Estimates, from a fitted model

Columns: ML-estimated volume per atom [Å³]; ML-estimated formation enthalpy [eV/atom]; ML-estimated bulk modulus [GPa]
Sb5C2Br9: 31 -0.17 13.4
YbCo2As: 14.7 -0.65 135
Ho3Ni19Si10: 12.6 -0.64 172
CsVAsO5: 16.8 -2.10 41.5
Dy2SnGe2 (P4/mbm): 23 -0.78 74
Er3InS6: 23 -1.92 77
CuRuI13C2Br: 37 0.02 10.9
CaC12O10: 14.1 -0.76 20.3